Estimates, from a fitted model

# ML-estimated high-frequency relative permittivity; ML-estimated Debye temperature [K]
rubidium calcium iodide (RbCaI3) | 3.31 120
Y2Si1.95Ge0.05O7 | 3.06 570
dibromine pentoxide | 3.78 220
SiO1.8S0.2 | 2.39 520
monoclinic Bi2Ca2O2Se3 (C2/m) | 11.0 200
CoH2Nb4O14Te2 | 4.86 360
hexagonal Al0.64In0.13Ga0.23N0.95C0.05 (P6_3mc) | 4.61 700
TiCuS2 | 12.7 340
Pb1.83Mg0.6Nb1.4O6.39 | 5.6 340
BaBr2Fe2O7 | 3.90 260
tin thallium selenide (SnTlSe2) | 12.2 150
lithium silver selenide (Li3AgSe2) | 4.92 270
Br2Eu | 3.29 160
Bi2CdSe4 | 15.1 170
lithium tungsten molybdenum oxide (Li0.4W0.8Mo0.2O3) | 4.97 370
Ba2Cl2CuLa2O5 | 4.18 290
ytterbium trihydride | 7.3 350
cubic magnesium iron oxide (Mg0.74Fe0.26O) (Fm-3m) | 3.48 760
DyNbO22Sr3V6 | 3.83 370
Al0.448Sc0.192In0.13B0.23N | 4.88 680
CrTi0.18C5.82O6 | 2.88 340
iron copper chromium selenide (Fe0.8Cu0.2Cr2Se4) | 13.5 270
aluminum palladium sulfide (Al2PdS4) | 5.9 310
germanium carbide | 7.3 740
Sr3Al2Ga2As6 | 9.3 280
potassium erbium chloride (K5ErCl8) | 2.45 200
Ba0.36Nb1.64Pb1.83O6.39 | 5.7 300
Br6I6K5TbTc | 3.48 130
potassium copper bromide (K0.03Cu0.97Br2) | 5.8 140
tetragonal cadmium zinc arsenide (Cd0.93Zn0.07As2) (I4_122) | 11.5 220
Cs2PtS2 (Cmc21) | 4.95 160
Dy0.7B1.3O3 | 3.23 640